Estimates, from a fitted model

Columns: ML-estimated thermal conductivity [W/(cm K)]; ML-estimated ΔH_f [eV/atom]
RbHCl2F12 = 0.0093 -1.09
Cs3VSe4 = 0.0061 -1.22
Mg3Si2Te6 = 0.0194 -0.66
Gd3Nd13O24 = 0.0254 -3.74
Ga3Ni3Bi4 = 0.192 -0.19
LaCrHS5 = 0.0139 -1.14
Cmcm Fe3SbO7 = 0.072 -1.65
ErAu4In8 = 0.227 -0.35
Sc0.67Yb1.33Ge2O7 = 0.0360 -2.86
ZnTc3O9F5 = 0.0191 -1.75
Tb2Te2S2O13 = 0.0128 -2.14
F-43m Hg0.85Mg0.15Te = 0.0083 -0.28
CoCrO2 = 0.101 -1.76
IS = 0.0142 0.05
Sc0.2CuSn1.8Te4 = 0.0090 -0.32
Mg4OI0.1Cl5.9 = 0.0203 -2.34
BaCaGa = 0.0172 -0.38
SrAlTaC3O11 = 0.0214 -2.38
TlTe3Ag5 = 0.00204 -0.17
CF2MnO3Sr = 0.0202 -2.68
Rb9BiS6 = 0.0057 -1.16
Be3KLiSe4 = 0.0229 -1.09
F-43m HfCoGe = 0.0452 -0.70
Al1.6Ag0.3S2.7 = 0.0247 -1.21